Formula, Space group, Case, Functional, Remark, Result
C₂LaSc, Pnma, -, ML-r²SCAN, -, plasma frequency 2.02 eV
I4/mcm W2B(211) on Pbcn Rh2S3(100), -, -, ML-r²SCAN+rVV10 with HSE06 band edges, this method failed a lab check, electron injection barrier 0.41 eV
BaBi₂F₈, C2/c, -, ML-r²SCAN+U+rVV10, without LO-TO splitting, highest-frequency Γ mode without LO–TO splitting 434 cm^-1
Ge₄Ta₃U₂, Pnma, -, ML-r²SCAN, -, resistivity ρ at 300 K 138 μΩ·cm
HfMoAl, Imma, (211) surface, an ML model of the study of adsorption in HSE06+D4 (starting from r²SCAN's structures), -, E_ads(H) from HSE06+D4 -1.15 eV
B3Mg4, I4/mmm, -, ML-PBEsol, -, resistivity ρ at 300 K 7.4 μΩ·cm
Bi₂Te₃Y₃, I4̄3m, -, ML-r²SCAN+rVV10, -, plasma frequency 2.81 eV
Mg3TiO5, C2, (11-1) surface, ML-RPBE, -, E_ads(N) from RPBE 2.26 eV